Machine-learning estimates, not calculations

{"formula": "wurtzite AlN", "sg": "P63mc", "case": "As at a site normally held by N as a nearest neighbour of a single Zr atom replacing Al", "xc": "surrogate HSE06", "energy released by the reaction As_N(0) + Zr_Al(-1) → As_N–Zr_Al(-1) [eV]": 0.69}
{"formula": "2H-MoS2", "sg": "P63/mmc", "case": "B on the Mo sublattice next to a single C atom replacing S", "xc": "estimated HSE06", "fixed-charge binding energy for B_Mo(-1) + C_S(0) → B_Mo–C_S(-1) [eV]": 0.76}
{"formula": "h-BN", "sg": "P63/mmc", "case": "complex of a P atom occupying a N site and Re on the B site", "xc": "surrogate HSE06", "remark": "shallow levels aren't counted", "ε(+1/0) − E_V [eV]": 2.87}
{"formula": "A-La2O3", "case": "Sr_La-Zn_La pair", "xc": "estimated HSE06", "binding energy for E_F pinned at mid-gap [eV]": 0.05}
{"formula": "wurtzite BeO", "sg": "P63mc", "case": "first-neighbour pair formed by P at a site normally held by O and the P-on-O substitution", "xc": "ML-estimated HSE06", "binding energy (attraction positive) for P_O(+1) + P_O(+1) → P_O–P_O(+2) [eV]": 2.5}
{"formula": "monoclinic ZrO2", "case": "N_O-O_i pair", "xc": "ML-estimated HSE06", "charge-neutral pair binding energy [eV]": 1.33}
{"formula": "4H-SiC", "case": "nearest-neighbour configuration of Zn substituting for C and one Sc atom in place of a host Si atom", "xc": "ML-estimated HSE06", "binding energy, neutral complex from neutral partners [eV]": 1.48}
{"formula": "beta-Si3N4", "sg": "P63/m", "case": "first-neighbour pair formed by interstitial Cr and a single Te atom replacing N", "xc": "estimated HSE06", "energy released by the reaction Te_N(+1) + Cr_i(0) → Te_N–Cr_i(+1) [eV]": 0.7}
{"formula": "CuAu-I ordered InGaAs2", "sg": "P-4m2", "case": "Zn occupying one In site paired with Sb at a site normally held by Ga at nearest-neighbour distance, an ordered alloy", "xc": "estimated HSE06", "equilibrium binding energy at the valence band's top [eV]": 0.53}
{"formula": "zircon-type HfSiO4", "case": "Ti_Si substitutional defect as a nearest neighbour of Se on the O sublattice", "xc": "surrogate HSE06", "binding energy of the neutral pair [eV]": 0.38}
{"formula": "zinc-blende GaP", "sg": "F-43m", "case": "C at a site normally held by Ga paired with Mo occupying one Ga site at nearest-neighbour distance", "xc": "ML-estimated HSE06", "remark": "shallow levels aren't counted", "transition level above valence band (-1/-2) [eV]": 2.06}
{"formula": "zircon (ZrSiO4)", "case": "complex of an interstitial vanadium atom and an interstitial nickel atom", "xc": "ML-estimated HSE06", "binding energy of the complex for Ni_i•• + vanadium_i•• ⇌ (Ni_i–vanadium_i)•••• (isolated defects minus complex) [eV]": -1.05}
{"formula": "monoclinic HfO2", "sg": "P21/c", "case": "Ba-on-Hf substitution and substitutional Li on the Hf site on neighbouring sites", "xc": "surrogate HSE06", "complex binding energy with E_F at the host's own trapped hole's level [eV]": 1.07}
{"formula": "α-Al2O3", "case": "nearest-neighbor pair of hafnium in place of one aluminum atom and iron replacing an aluminum atom", "xc": "ML-predicted HSE06", "charge-conserving binding energy for Fe_Al(-2) + Hf_Al(-1) → Fe_Al–Hf_Al(-3) [eV]": 0.83}
{"formula": "GaSb", "sg": "F-43m", "case": "-2 state of Zr(Ga) diffusing via V(Ga), zinc-blende", "xc": "ML-r2SCAN", "activation energy for migration [eV]": 1.91}
{"formula": "fluorite CaF2", "case": "C_Ca-Ti_Ca pair", "xc": "surrogate HSE06", "binding energy associated with C_Ca(-3) + Ti_Ca(0) → C_Ca–Ti_Ca(-3) [eV]": 2.06}
{"formula": "Hf0.5Zr0.5O2 in hafnia's polar orthorhombic form, with Hf and Zr in alternate (001) planes", "case": "Hf monovacancy next to Y substituting for Zr", "xc": "ML-HSE06", "association energy for Y_Zr(0) + v_Hf(0) → Y_Zr–v_Hf(0) [eV]": 0.95}
{"formula": "anatase (TiO2)", "case": "Hf_Ti-O_i complex", "xc": "ML-predicted HSE06", "remark": "shallow levels aren't counted", "ε(0/-2) referenced to the valence band edge [eV]": 2.8}
{"formula": "wurtzite GaN", "case": "single C atom replacing Ga and a single Cr interstitial side by side", "xc": "ML-HSE06", "remark": "shallow levels aren't counted", "thermodynamic +4/+3 level above the valence band [eV]": 0.13}
{"formula": "tetragonal SrTiO3", "sg": "I4/mcm", "case": "nearest-neighbour pair of Ni at a site normally held by Sr and the Fe_i defect", "xc": "ML-predicted HSE06", "remark": "shallow levels aren't counted", "+1/0 level relative to the VBM [eV]": 2.47}
{"formula": "beta-Ga2O3", "sg": "C2/m", "case": "Na atom occupying a Ga site paired with P substituting for Ga", "xc": "ML-estimated HSE06", "remark": "shallow levels aren't counted", "+1/0 charge-state transition energy above the VBM [eV]": 0.85}
{"formula": "zinc-blende ZnTe", "case": "Ni at an interstitial site immediately neighbouring As on the Zn sublattice", "xc": "estimated HSE06", "binding energy (positive if they attract) (As_Zn(-1) + Ni_i(0) → As_Zn–Ni_i(-1)) [eV]": 0.46}
{"formula": "rutile GeO2", "case": "F on O's site next to Mg on Ge's site", "xc": "ML-predicted HSE06", "remark": "shallow levels aren't counted", "ε(+1/0) above the valence band maximum [eV]": 0.53}
{"formula": "rock-salt TiN", "case": "vacancy-assisted I on Ti sites (with V_Ti)", "xc": "ML-r2SCAN", "long-range migration barrier [eV]": 4.26}